Machine-learning estimates, not calculations

[ML-r2SCAN+rVV10] Ir(001) bonded to SrO(110) (remark: this method failed a lab check: a work of adhesion's change between two substrates): work of separation = 1.84 J/m²